Estimated by a model fitted to DFT

interface between In (101) and TiAl-ended Ti3AlN (111)
functional: ML-predicted r2SCAN+rVV10
remark: this method has passed no lab check, and failed one on pairs that react
work of separation: 2.41 J/m²

interface between Os (0001) and YB6 (111)
functional: ML-predicted r2SCAN+rVV10
remark: this method has passed no lab check, and failed one on pairs that react
work of separation: 3.5 J/m²

P4_2/mnm SnO2 (110) grown on Fm-3m Li2S (110)
functional: ML-predicted r2SCAN+rVV10
work of separation: 0.88 J/m²

interface between Ru (0001) and MoN (0001)
functional: ML-predicted r2SCAN+rVV10
remark: this method has passed no lab check, and failed one on pairs that react
work of separation: 3.97 J/m²

Im-3m Mo (110) grown on R-3m Bi2Te2Se (0001)
functional: ML-predicted r2SCAN+rVV10
remark: this method failed a lab check: work of separation
work of separation: 1.82 J/m²

P6_3/mmc Zr3Al3C5 (0001) grown on Im-3m Li (110)
functional: ML-predicted r2SCAN+rVV10
work of separation: 2.08 J/m²

P6/mmm TiB2 (10-11) grown on Pnnm In4Se3 (100)
functional: ML-predicted r2SCAN+rVV10
remark: this method failed a lab check: work of separation
work of separation: 1.64 J/m²

C2/m Nb6C5 (11-1) grown on Pnma SrY2O4 (100)
functional: ML-predicted r2SCAN+rVV10
remark: this method failed a lab check: work of separation
work of separation: 1.06 J/m²